- zirconium niobium carbide (ZrNbC₂) (space group I4₁/amd), (0 0 1) slab: ML-r2SCAN+rVV10 electron work function 3.6 eV
- Ag-Al compound Ag₈Al₃ (space group C222), (0 1 0) slab: ML-DFT-r2SCAN electron work function 4.5 eV
- tin sulfide (Sn₅S₈) (space group R-3m), (0001) slab: ML-DFT-r2SCAN electron work function 5.0 eV
- zirconium tin silicide (Zr₆SnSi₂) (space group P-62m), (11-21) slab: ML-DFT-r2SCAN electron work function 3.8 eV
- Nb7B6C3 (space group Cmmm), (101) surface: ML-DFT-r2SCAN electron work function 4.0 eV
- Zr-Pd-In compound Zr₆PdIn₂ (space group P-62m), (10-10) slab: ML-DFT-r2SCAN electron work function 4.0 eV
- terbium technetium silicide (TbTc₂Si₂) (space group I4/mmm), (1 1 0) slab: ML-DFT-r2SCAN electron work function 4.0 eV
- hafnium vanadium telluride (HfVTe₄) (space group P2/m), (1 2 -2) slab: ML-DFT-r2SCAN electron work function 5.2 eV
- Mg-Hf-Ga compound MgHf₄Ga₅ (space group I4/m), (0 0 1) slab: ML-DFT-r2SCAN electron work function 3.9 eV
- YLi2In (space group Fm-3m), (111) surface: ML-r2SCAN+rVV10 electron work function 2.9 eV
- copper germanide (Cu₅Ge₂) (space group R-3m), (0001) slab: ML-r2SCAN+rVV10 electron work function 4.8 eV
- Ca-La-Pd-Sn compound CaLaPd₅Sn₂ (space group P4/mmm), (1 0 3) slab: ML-DFT-r2SCAN electron work function 3.7 eV
- magnesium cobalt indium boride (Mg₂Co₅InB₂) (space group P4/mbm), (1 1 0) slab: ML-DFT-r2SCAN electron work function 4.2 eV
- LaTe₂IrSe₂(10-10) surface (space group P-3m1): ML-DFT-r2SCAN electron work function 4.8 eV
- HoSeSn(0 1 0) surface (space group Pnma): ML-DFT-r2SCAN electron work function 3.9 eV
- Mg-Au-Al compound MgAuAl₂ (space group Cmcm), (0 1 0) slab: ML-DFT-r2SCAN electron work function 3.6 eV
- Fe-Pt compound Fe₄Pt (space group I4/m), (3 1 2) slab: ML-DFT-r2SCAN electron work function 4.2 eV
- Sc2GaSi (space group P21/m), (10-2) surface: ML-DFT-PBEsol electron work function 3.6 eV
- W-V compound W₅V₃ (space group I4/mcm), (1 0 0) slab: ML-DFT-r2SCAN electron work function 4.1 eV
- Mg8PdPt2 (space group Immm), (121) surface: ML-DFT-r2SCAN electron work function 3.7 eV
- hafnium chromium silicide (Hf₄Cr₄Si₇) (space group I4/mmm), (1 1 0) slab: ML-DFT-r2SCAN electron work function 4.5 eV
- Zr5Si4 (space group P41212), (110) surface: ML-DFT-PBEsol electron work function 4.2 eV
- molybdenum iridium germanide (MoIr₆Ge) (space group P4/mmm), (1 1 3) slab: ML-DFT-r2SCAN electron work function 5.1 eV
- Co-Zn-Al compound Co₂Zn₂Al (space group I4/mmm), (1 1 0) slab: ML-r2SCAN+rVV10 electron work function 4.8 eV
- thallium platinum selenide (TlPtSe₂) (space group I-42d), (1 0 1) slab: ML-DFT-r2SCAN electron work function 4.5 eV
- Li-Ca-Au compound Li₂CaAu₃ (space group P6₃/mmc), (10-12) slab: ML-DFT-r2SCAN electron work function 3.2 eV
- cobalt aluminum selenide (Co₄AlSe₈) (space group F-43m), (1 1 0) slab: ML-DFT-PBEsol electron work function 5.4 eV
- Ca₂Cu₈Si₆AgSn(2 1 3) surface (space group I4mm): ML-DFT-r2SCAN electron work function 4.2 eV
- niobium iridium boride (Nb₂IrB₂) (space group P4/mbm), (2 0 1) slab: ML-DFT-r2SCAN electron work function 4.5 eV
- chromium iron arsenide (CrFeAs₄) (space group P2/m), (1 1 -2) slab: ML-DFT-r2SCAN electron work function 4.9 eV
- Tm4S3 (space group P3), (11-20) surface: ML-DFT-PBEsol electron work function 3.0 eV
- gold indium silicide (Au₄InSi) (space group P-1), (1 -1 0) slab: ML-DFT-r2SCAN electron work function 4.6 eV